Properties predicted by machine learning for real and hypothetical materials (not calculations)

Formula; Space group; Theory; Result
P-3m1 Co2AlSi2(11-20) on Fddd Sc2Te3(001); -; ML-r2SCAN+rVV10; shortest distance across the interface 2.55 angstrom
VSbO4F; P2_12_12_1; ML-r2SCAN+U+rVV10; largest local moment 0.76 μB